Machine-learning estimates, not calculations

Formula; Space group; Case; Method; Result
hafnon (HfSiO4); -; C_O substitution paired with a La atom occupying a Hf site; ML-HSE06; E_B (neutral) 3.2 eV
monoclinic ZrO2; P21/c; magnesium replacing a zirconium atom next to interstitial chromium; estimated HSE06; equilibrium binding energy at mid-gap 1.69 eV
α-Al2O3; -; interstitial Li adjacent to a vacancy left by a missing Al atom; surrogate HSE06; binding energy of the complex formed via v_Al(-1) + Li_i(+1) → v_Al–Li_i(0) 2.27 eV
2H-MoS2; -; boron in place of one molybdenum atom next to germanium in place of one molybdenum atom; surrogate HSE06; binding energy associated with B_Mo(-1) + Ge_Mo(0) → B_Mo–Ge_Mo(-1) 0.44 eV
bixbyite In2O3; -; substitutional hafnium on the indium sublattice paired with a Na_i interstitial; ML-estimated HSE06; energy released by the reaction Hf_In(+1) + Na_i(+1) → Hf_In–Na_i(+2) -0.32 eV
beta-Si3N4; P63/m; substitutional Ga on the Si site paired with a single Ti atom replacing Si at nearest-neighbour distance; surrogate HSE06; binding energy (positive if they attract) (Ga_Si(-1) + Ti_Si(-1) → Ga_Si–Ti_Si(-2)) -0.65 eV
cubic Y2O3; Ia-3; Zn on Y's site next to interstitial K; ML-predicted HSE06; binding energy (positive if they attract) (Zn_Y(+1) + K_i(+1) → Zn_Y–K_i(+2)) 0.44 eV
rutile TiO2; P42/mnm; one Si atom in place of a host Ti atom immediately neighbouring an interstitial Co atom; surrogate HSE06; binding energy of the pair in charge state +3 0.46 eV